ML-r2SCAN meta-GGA gives an isolated Mg impurity in Sr (strontium) (space group #141) a heat of solution from its element of 0.37 eV. ML-r2SCAN+rVV10 gives KCd2Bi2 (space group #129) a predicted band gap of 0.00 eV. ML-r2SCAN+rVV10 predicts that Cs6Po2O (space group #164) has a hole mass of 4.1 m_e. ML-r2SCAN with hybrid band edges predicts that Si covered by a-La2O3 (remark: a learned potential made the glass; this method failed a lab check) has an electron barrier of 1.75 eV. ML-r2SCAN meta-GGA predicts that Ta2O5 (space group I-4m2) has a formation energy of -3.05 eV/atom. ML-r2SCAN meta-GGA predicts that C11H6ClO3P (space group P-1) has an electronic permittivity by r2SCAN of 2.97. an ML model of a dielectric-dependent hybrid with spin–orbit coupling gives the β-Al1.25In0.5Ga0.25O3/β-Al1.5In0.25Ga0.25O3 heterojunction, (010) orientation, at the in-plane lattice constant of β-Al1.5In0.5O3 (remark: this method failed a lab check) an electron barrier from the first layer into the second of 0.60 eV. ML-r2SCAN with HSE06 band edges predicts that the point defect La_Ru in ordered CsK0.25Rb0.75RuO4 (space group #11) (in the growth regime where the defect forms most readily) (remark: further charges may be stable) has a formation energy with Fermi level in mid gap of 3.30 eV. ML-r2SCAN meta-GGA gives BaPu2H7 (space group #139) a shear modulus of 33.2 GPa. ML-r2SCAN meta-GGA predicts that Pb2O3 (dilead trioxide) (space group #10) has a mean electron effective mass of 0.86 m_e. ML-r2SCAN+rVV10 predicts that the orthorhombic MgTi2O5 (001)/tetragonal Mo2B (101) interface (remark: this method failed a lab check) has a work of separation of 2.21 J/m². ML-r2SCAN+rVV10 with HSE06 band edges gives trigonal BaMg2P2 (10-11)/half-Heusler TmNiSb (110) (remark: 4f levels left out) a valence offset (film less substrate) of -1.30 eV.